Surrogate-model predictions

Fe_i migration in AlN (1+ charge state) was studied in ML-hybrid DFT (HSE06), where its migration barrier equals 1.24 eV. Cl_i-H_i in alpha-Al2O3 in R-3c, rhombohedral was studied in ML-predicted hybrid DFT (HSE06), where its binding energy (positive if they attract) (Cl_i(+1) + H_i(+1) → Cl_i–H_i(+2)) equals 0.27 eV. P_O-V_Zn in ZnO was studied in estimated hybrid DFT (HSE06), where its binding energy (positive if they attract) (between neutral defects) equals 3.52 eV. Within ML-predicted hybrid DFT (HSE06), Nb_Hf-Li_i in m-HfO2 (remark: shallow levels aren't counted) is found to have a transition level below conduction band (-1/-2) of 0.03 eV. Within ML-hybrid DFT (HSE06), Fe_i-O_i in Si is found to have a binding energy (positive if they attract) (Fe_i(0) + O_i(0) → Fe_i–O_i(0)) of 0.43 eV. Within ML-predicted hybrid DFT (HSE06), Cl on C's site next to Li on Si's site in 4H-SiC in P63mc is found to have a binding energy (positive if they attract) (between neutral defects) of 7.6 eV. Within surrogate hybrid DFT (HSE06), C on Ga's site next to W on Ga's site in wurtzite GaN in P63mc is found to have a binding energy (positive if they attract) (C_Ga(+1) + W_Ga(+2) → C_Ga–W_Ga(+3)) of 0.08 eV. C on O's site next to Y on Ge's site in α-quartz GeO2 in P3121 was studied in ML-hybrid DFT (HSE06), where its binding energy (positive if they attract) (C_O(+3) + Y_Ge(+1) → C_O–Y_Ge(+4)) equals 3.89 eV. The complex formed by the vacancy and a vanadium interstitial defect in C in Fd-3m, cubic was studied in ML-predicted hybrid DFT (HSE06) (remark: shallow levels aren't counted), where its transition level above valence band (+1/0) equals 2.01 eV. Within ML-DFT (r2SCAN), Sr_i migration in GaSb (2+ charge state) is found to have a migration barrier of 1.39 eV. Within ML-hybrid DFT (HSE06), Cu_Si-H_i in sinoite (Si2N2O) is found to have a binding energy (positive if they attract) (Cu_Si(0) + H_i(+1) → Cu_Si–H_i(+1)) of 0.89 eV. Within surrogate hybrid DFT (HSE06), Co_i migration in BN in P6_3/mmc, hexagonal (hexagonal, 1+ charge state) is found to have a migration barrier of 0.21 eV. Within estimated DFT (r2SCAN), interstitial vanadium diffusion in ZrO2 in P4_2/nmc, tetragonal (tetragonal, 2+ charge state) is found to have a migration barrier of 2.52 eV. Within estimated DFT (r2SCAN), W migration by the vacancy mechanism in NiSi in Pnma (orthorhombic, on Si's site, paired with a vacancy of Si) is found to have a migration barrier of 1.81 eV. Ti_i migration in SnO2 in P4_2/mnm, tetragonal (rutile, 2+ charge state) was studied in ML-estimated hybrid DFT (HSE06), where its migration barrier equals 1.15 eV. Within ML-estimated DFT (r2SCAN), Fe migration by the interstitial mechanism in SnO in P4/nmm (tetragonal, charge +2) is found to have a migration barrier of 0.69 eV.